Source of all values: a machine-learned model estimating the named method's output, not calculations or measurements. Some random noise has been added.

Within the ML-estimated r2SCAN approximation, the segregation energy per atom (most stable interface position minus a position inside the semiconductor) for Bi occupying one Si site at the interface of Si(001) with an overlayer of Pt2Ge (remark: an idealized interface) takes the value -1.5 eV.
The value we adopt for the ML-estimated r2SCAN segregation energy per atom (most stable interface position minus a position inside the semiconductor) of an interface between Ta5B6 (relaxed from COD 1511648) and Si(110) containing an interstitial Zn atom (remark: an idealized interface) is about -1.4 eV.
We report the ML-estimated r2SCAN segregation energy (best interface site versus semiconductor bulk, negative values favour pile-up) for the PdSi/Ge(001) heterointerface hosting an extra F atom between lattice sites (remark: an idealized interface) as -1.24 eV.
At the ML-estimated r2SCAN level, the dopant segregation energy (best interface site relative to the semiconductor interior, negative if the interface is preferred) for a substitutional S atom at the junction of Sr and Si(110) (remark: an idealized interface) is -3.3 eV.
In this work, the minimum segregation energy (interface minus semiconductor interior, at the most favourable site) for the Na_i defect located at the Si(001)/amorphous Ho2Si2O7 boundary (remark: an idealized interface; a learned potential made the glass) at the ML-estimated r2SCAN level is about -4.3 eV.
ML-estimated r2SCAN segregation energy (best interface site versus semiconductor bulk, negative values favour pile-up) for Sc5Si3 on Ge(001) with S occupying one Ge site at the interface (remark: an idealized interface): -4.2 eV.
With ML-estimated r2SCAN, the segregation energy per atom (most stable interface position minus a position inside the semiconductor) for interstitial S at an interface site in the amorphous TiO2/Si(001) stack (remark: an idealized interface; a learned potential made the glass) is about -2.2 eV.
What does ML-estimated r2SCAN give for the dopant segregation energy (positive if the dopant prefers the semiconductor interior to every interface site) of the amorphous SiO2/SiGe3(001) interface with the Hf_i defect (remark: an idealized interface; a learned potential made the glass)? -5.0 eV.
If you need the interfacial dopant segregation energy for C substituting for Si at the Si(111) face beneath a layer of Pt2Si (ThH2 type) (remark: an idealized interface), ML-estimated r2SCAN gives 1.3 eV.
Based on ML-estimated r2SCAN, the segregation energy (negative when the best interface site is more stable than a site inside the semiconductor) for the Se-on-Si substitution at the TaGe2/Si(110) interface (remark: an idealized interface) is estimated at -2.84 eV.
[ML-estimated r2SCAN] The best-site segregation energy for PdAs2 (relaxed from COD 9012346) on Si(001) with Bi on a host lattice site at the interface (remark: an idealized interface) is -1.4 eV.
If ML-estimated r2SCAN is used for an interstitial S atom located at the Si(001)/RhSi (FeSi type) boundary (remark: an idealized interface), the resulting minimum segregation energy (interface minus semiconductor interior, at the most favourable site) is -1.52 eV.
